| Crystal | Theory | Remark | Young's modulus [GPa] |
|---|---|---|---|
| amorphous Al74Ga26 oxynitride with 42% N | ML-r2SCAN+rVV10 | a learned potential made the glass | 176 |